Surrogate-model predictions

cubic TaRuSb(110)/cubic boron phosphide (110) by ML-r2SCAN+rVV10 => work of separation 2.75 J/m²
orthorhombic yttrium fluoride (010)/cubic xenon(110) by ML-r2SCAN+rVV10 => work of separation 0.16 J/m²
hexagonal cadmium(0001)/hexagonal Zr3Al3C5(0001) by ML-r2SCAN+rVV10 => work of separation 1.51 J/m²
tetragonal indium(001)/tetragonal terbium vanadate (110) by ML-r2SCAN+rVV10 (remark: this method failed a lab check: work of separation) => work of separation 0.6 J/m²
cubic diiridium phosphide (110)/orthorhombic ruthenium diboride (110) by ML-r2SCAN+rVV10 => work of separation 4.07 J/m²
Cmcm ZrTe5(010) on P63/mmc InSe(0001) by ML-r2SCAN+rVV10 (remark: this method failed a lab check: work of separation) => work of separation 0.19 J/m²
tetragonal zirconium silicon sulfide (001)/orthorhombic chrome carbide (001) by ML-r2SCAN+rVV10 => work of separation 2.19 J/m²
Fd-3m LiGa(111) on Pm-3m TaIr3(110) by ML-r2SCAN+rVV10 => work of separation 3.8 J/m²
cubic niobium(110)/tetragonal copper aluminum ditelluride (001) by ML-r2SCAN+rVV10 (remark: this method failed a lab check: work of separation) => work of separation 2.13 J/m²
hexagonal Zr5Ge3(10-10)/cubic silver oxide (110) by ML-r2SCAN+rVV10 (remark: this method failed a lab check: work of separation) => work of separation 5.91 J/m²
cubic platinum(100)/trigonal neodymium oxysulfide (0001) by ML-r2SCAN+rVV10 (remark: this method failed a lab check: work of separation) => work of separation 1.72 J/m²
monoclinic Ag2SiS3(001)/tetragonal zinc tin antimonide (100) by ML-r2SCAN+rVV10 => work of separation 0.49 J/m²
cubic SrMg(100)/tetragonal zinc gallium telluride (100) by ML-r2SCAN+rVV10 (remark: this method failed a lab check: work of separation) => work of separation 1.75 J/m²
cubic aluminum(100)/orthorhombic ruthenium diarsenide (101) by ML-r2SCAN+rVV10 (remark: this method failed a lab check: work of separation) => work of separation 2.32 J/m²
cubic gold(111)/tetragonal BaCu2O2(100) by ML-r2SCAN+rVV10 (remark: this method failed a lab check: work of separation) => work of separation 1.21 J/m²
cubic rhodium silicide (110)/cubic Ca3SnO(110) by ML-r2SCAN+rVV10 (remark: this method failed a lab check: work of separation) => work of separation 1.95 J/m²
tetragonal iron platinum (101)/cubic tantalum nitride (100) by ML-r2SCAN+rVV10 => work of separation 3.2 J/m²
cubic TiPtGe(100)/orthorhombic barium titanate (100) by ML-r2SCAN+rVV10 => work of separation 1.48 J/m²
orthorhombic platinum silicide (100)/rhombohedral Ba3Nb2O8(0001) by ML-r2SCAN+rVV10 (remark: this method failed a lab check: work of separation) => work of separation 1.2 J/m²
cubic lanthanum monotelluride (100)/cubic CuAu3(100) by ML-r2SCAN+rVV10 => work of separation 1.82 J/m²
cubic tantalum carbide (100)/cubic K2Pt(110) by ML-r2SCAN+rVV10 (remark: this method failed a lab check: work of separation) => work of separation 1.08 J/m²
Mg(0001) on Pd2Si(10−11) (Fe2P structure) by ML-r2SCAN+rVV10 (remark: this method has passed no lab check, and failed one on pairs that react) => work of separation 2.37 J/m²
Fd-3m NdPt2(110) on P6/mmm LaCu2(10-11) by ML-r2SCAN+rVV10 => work of separation 2.84 J/m²
trigonal SrMg2Sb2(10-11)/trigonal aluminum phosphate (0001) by ML-r2SCAN+rVV10 => work of separation 1.38 J/m²
rhombohedral La4Ti3O12(0001)/rhombohedral Ba3As2O8(0001) by ML-r2SCAN+rVV10 => work of separation 1.36 J/m²
rhombohedral nickel(II) sulfide (11-20)/rhombohedral LaCuO3(01-12) by ML-r2SCAN+rVV10 => work of separation 1.54 J/m²
cubic niobium monoxide (110)/tetragonal Ba2ZnN2(110) by ML-r2SCAN+rVV10 (remark: this method failed a lab check: work of separation) => work of separation 1.66 J/m²
P21/m ZrTe3(10-1) on I4/m Zr5Te4(100) by ML-r2SCAN+rVV10 => work of separation 0.87 J/m²
Fddd TiSi2(111) on Fm-3m CaO(100) by ML-r2SCAN+rVV10 (remark: this method failed a lab check: work of separation) => work of separation 0.77 J/m²
Im-3m Cr(110) on P63/mcm Hf5Ge3(10-11) by ML-r2SCAN+rVV10 => work of separation 3.37 J/m²
cubic TbZn(110)/orthorhombic molybdenum diphosphide (111) by ML-r2SCAN+rVV10 => work of separation 2.91 J/m²
cubic TaRuSb(110)/cubic cesium lead bromide (100) by ML-r2SCAN+rVV10 => work of separation 1.16 J/m²